crystal	symmetry	functional	largest gap in the phonon spectrum [cm⁻¹]
In3Mg	I4/mmm, #139	ML-DFT-r2SCAN	8